Within ML-DD-r2SCANH with spin-orbit coupling, GdSBr (Pmmn) is found to have a predicted bandgap of 4.67 eV.
Within ML-r2SCAN+rVV10, a (0001) slab of Mg$_3$CaNa$_{16}$As$_8$ (R$\bar{3}$m, No. 166) is found to have an ionization potential of 2.87 eV.
Within ML-r2SCAN+rVV10 with HSE06 band edges, the YSF(10$\bar{1}$0)/WO$_3$(001) heterointerface is found to have a VBO (film relative to the substrate) of 1.55 eV.
Gd21VCo28Ge30 (Immm) was studied in ML-DFT-r2SCAN (remark: without LO-TO splitting), where its highest phonon wavenumber at q = 0 (without LO–TO splitting) equals 286 1/cm.
Within ML-r2SCAN+rVV10, the RuSb$_2$(010)/RbI(110) interface, fit 3 (remark: this method failed a lab check) is found to have a work of separation W$_{sep}$ of 0.30 J m-2.
Interstitial Cs in CsGaS2 (Pbca) was studied in ML-DFT-HSE06 (remark: further charges may be stable), where its (+1/0) level relative to the valence band maximum equals 3.41 eV.
Ge13Si16P3 (P1) was studied in ML-DFT-r2SCAN, where its shear modulus G equals 51 GPa.
Within an ML model of a dielectric-dependent hybrid+SOC, a BaSn$_x$Ti$_{1-x}$O$_3$ (x = 0.25)/K$_x$Na$_{1-x}$TaO$_3$ (x = 0.5) heterostructure (substrate: KTa$_{0.5}$Nb$_{0.5}$O$_3$(001)) (remark: this method failed a lab check) is found to have a CBO (second layer relative to the first layer) of 0.26 eV.
Within an ML model of a dielectric-dependent hybrid+SOC, a Sr$_x$Pb$_{1-x}$HfO$_3$ (x = 0.5)/PbZrO$_3$ heterostructure (substrate: LaScO$_3$(001)) (remark: this method failed a lab check) is found to have a CBO (second layer relative to the first layer) of -0.79 eV.
Within ML-DFT-r2SCAN, amorphous Sr45Mg33Al22 oxide (remark: a learned potential made the glass) is found to have a low-frequency dielectric constant of 11.6.
Within ML-r2SCAN+rVV10, (SF$_3$)(BF$_4$) (trifluorosulfonium tetrafluoroborate) (I23, No. 197) is found to have a hole mass of 20.7 m_e.
A (110) slab of TiCa$_2$O$_4$ (P4$_1$22, No. 91) was studied in ML-DFT-PBEsol, where its ionization potential equals 5.06 eV.
SrNb$_2$O$_6$ (strontium metaniobate) (P321, No. 150) was studied in ML-r2SCAN+U and HSE06, where its clamped-ion dielectric permittivity ε(∞) equals 4.36.
an AlSb/Mg$_x$Zn$_{1-x}$O (x = 0.375) heterostructure (substrate: Al$_{0.5}$Ga$_{0.5}$N(0001)) was studied in ML-HSE06+SOC (remark: this method failed a lab check), where its CBO (second layer relative to the first layer) equals 0.11 eV.
Within ML-r2SCAN+U, Mo$_4$MgO$_8$ (Pm, No. 6) is found to have a shear modulus G of 67 GPa.
the Rh(111)/ML WSSe (Se side down) junction was studied in ML-r2SCAN+rVV10 with HSE06 band edges (remark: this method failed a lab check), where its Φ$_{Bn}$ equals 1.14 eV.
the Zn(10$\bar{1}$0)/ML MoSi$_2$N$_4$ junction was studied in ML-r2SCAN+rVV10, where its unrelaxed work of adhesion equals 0.34 J m-2.
Within ML-DFT-r2SCAN, a (210) slab of ZnMoWTa (Pmmm, No. 47) is found to have a work function Φ of 4.57 eV.
Cs4Rb4Fe2Se7 (P21/c) was studied in ML-r2SCAN+U, where its shear modulus G equals 7.3 GPa.
HI3O8 (P21/c) was studied in ML-DFT-HSE06, where its predicted bandgap equals 4.22 eV.
Al12O17 (Cm) was studied in ML-DFT-r2SCAN, where its E$_f$ equals -3.18 eV per atom.
B and Ir on each other's sites in ScMnB8IrRh (P-1) (charge: 0) was studied in ML-DFT-r2SCAN, where its ΔE for site exchange of a nearby atom pair equals 2.64 eV.
Within ML-DFT-r2SCAN, a (210) slab of Zr$_3$S (P4$_2$/n, No. 86) is found to have an adsorption energy E$_{ads}$ of F at the r2SCAN level of -3.04 eV.
A neutral vacancy on the Si sublattice in NiRh$_7$Si$_{16}$ (Fm$\bar{3}$m, No. 225) (Si-rich conditions) was studied in ML-DFT-r2SCAN, where its energy of formation equals 1.13 eV.